# Predictions of a model fitted to DFT for real and hypothetical materials (not calculations)

AgCr(SeO3)2 [P21] was studied in ML-r2SCAN+U, where its estimated bandgap volume deformation potential α_V equals -1.13 eV.

Within ML-r²SCAN, BaAl2SiO6 [C2/c] is found to have an estimated bandgap volume deformation potential α_V of -3.04 eV.

Within ML-r2SCAN+rVV10, Sb8H12CoN2O4S [Pmc21] is found to have an estimated bandgap volume deformation potential α_V of 2.24 eV.

Tl3HfF7 [Cm] was studied in ML-r²SCAN, where its estimated bandgap volume deformation potential α_V equals 2.33 eV.

HgZn(SSnN)4 [P21212] was studied in ML-r²SCAN, where its estimated bandgap volume deformation potential α_V equals -2.08 eV.

Within ML-r2SCAN+U, GaVO3 [Pnma] is found to have an estimated bandgap volume deformation potential α_V of 1.38 eV.

Within ML-r²SCAN, BaNd2O4 [Cmcm] (remark: 4f levels left out) is found to have an estimated bandgap volume deformation potential α_V of 2.19 eV.

Within ML-r2SCAN+rVV10, Ca3PtSb2 [Pnma] is found to have an estimated bandgap volume deformation potential α_V of 0.73 eV.

RbK2CdBr5 [I4/mcm] was studied in ML-r2SCAN+rVV10, where its estimated bandgap volume deformation potential α_V equals 0.03 eV.

CrTi3(AsO4)6 [R3] was studied in ML-r2SCAN+U, where its estimated bandgap volume deformation potential α_V equals -1.18 eV.

Ag2SiO3 [P31c] was studied in ML-r²SCAN, where its estimated bandgap volume deformation potential α_V equals -0.63 eV.

Within ML-r2SCAN+U, NiFeSi2O6 [R3m] is found to have an estimated bandgap volume deformation potential α_V of 1.32 eV.

RbBe2(BO3)F2 [R-3c] was studied in ML-r²SCAN, where its estimated bandgap volume deformation potential α_V equals -6.36 eV.

Ti2OsPtSb2 [I-42d] was studied in ML-r²SCAN, where its estimated bandgap volume deformation potential α_V equals -0.53 eV.

Within ML-r²SCAN, NiGeO3 [Pbca] is found to have an estimated bandgap volume deformation potential α_V of -0.67 eV.